Properties predicted by machine learning for real and hypothetical materials (not simulated directly)

crystal  method  remark  ΔEc (second layer relative to the first layer) [eV]
magnesium telluride/magnesium sulfide heterojunction on a (001) Cd₀.₆₈₇₅Mg₀.₃₁₂₅Se substrate  ML-HSE06 + spin-orbit coupling  this method failed a lab check  -0.5
In₀.₃₇₅Ga₀.₆₂₅As₀.₄₃₇₅P₀.₅₆₂₅/In₀.₁₈₇₅Al₀.₈₁₂₅As₀.₆₈₇₅Sb₀.₃₁₂₅ heterojunction on a (001) InAs substrate  ML-HSE06 + spin-orbit coupling  this method failed a lab check  0.8
AlAs₀.₅₆₂₅Sb₀.₄₃₇₅/Al₀.₁₂₅Ga₀.₈₇₅As heterojunction on a (001) Zn₀.₁₂₅Cd₀.₈₇₅Se substrate  ML-HSE06 + spin-orbit coupling  this method failed a lab check  -0.6
In₀.₈₁₂₅Al₀.₁₈₇₅As₀.₂₅P₀.₇₅/Si₀.₅Ge₀.₅ heterojunction on a (001) InP substrate  ML-HSE06 + spin-orbit coupling  this method failed a lab check  -0.3
Si₀.₈₇₅Ge₀.₀₃₁₂₅Sn₀.₀₉₃₇₅/Si₀.₆₈₇₅Ge₀.₁₈₇₅Sn₀.₁₂₅ heterojunction on a (001) Ge substrate  ML-HSE06 + spin-orbit coupling  this method failed a lab check  0.2
In0.25Ga0.75As/In0.125Ga0.875As0.5625P0.4375 on AlAs0.6875Sb0.3125(001)  ML-HSE06 + spin-orbit coupling  this method failed a lab check  0.3
ZnSe/AlAs0.625P0.375 on GaP(001)  ML-HSE06 + spin-orbit coupling  this method failed a lab check  -0.3
In₀.₃₇₅Al₀.₆₂₅Sb/InAs₀.₆₂₅P₀.₃₇₅ heterojunction on a (001) Al₀.₅₆₂₅Ga₀.₄₃₇₅Sb substrate  ML-HSE06 + spin-orbit coupling  this method failed a lab check  -1.3
Al₀.₃₁₂₅Ga₀.₆₈₇₅N/In₀.₁₈₇₅Al₀.₀₆₂₅Ga₀.₇₅N heterojunction on a (0001) Al₀.₆₂₅Ga₀.₃₇₅N substrate  ML-HSE06 + spin-orbit coupling  this method failed a lab check  -0.9
Si₀.₅₆₂₅Ge₀.₄₃₇₅/Si₀.₆₂₅Ge₀.₂₅Sn₀.₁₂₅ heterojunction on a (001) Si₀.₂₅Ge₀.₇₅ substrate  ML-HSE06 + spin-orbit coupling  this method failed a lab check  0.1
In0.625Ga0.375As/In0.3125Al0.6875As on InP(110)  ML-HSE06 + spin-orbit coupling  this method failed a lab check  0.8
gallium arsenide/In₀.₇₅Ga₀.₂₅P heterojunction on a (001) In₀.₃₁₂₅Al₀.₆₈₇₅P substrate  ML-HSE06 + spin-orbit coupling  this method failed a lab check  -0.1